Estimates from a network trained on simulations for possibly hypothetical materials (not first-principles results):

Calculations on LaYTc2O10 (P-4m2) with ML-r²SCAN yield a predicted E_g of 2.11 eV.
With ML-r²SCAN, we obtain for CoMn4Sc2Ge2 (No. 151) a predicted E_g of 0.00 eV.
With ML-r²SCAN, we obtain for Zn6Fe4Ir2Rh3C (Imma) a predicted E_g of 0.00 eV.
Calculations on InNbNi2 (No. 225) with ML-r²SCAN yield a predicted E_g of 0.00 eV.
Calculations on TiFePSe2 (No. 12) with ML-r2SCAN+rVV10 yield a predicted E_g of 0.00 eV.
With ML-r²SCAN, we obtain for RuTi4O2 (No. 139) a predicted E_g of 0.00 eV.
Calculations on CuGa5Ti6 (No. 1) with ML-r²SCAN yield a predicted E_g of 0.00 eV.
Calculations on Bi2NiMn2La2O13 (No. 56) with ML-r2SCAN+U yield a predicted E_g of 0.76 eV.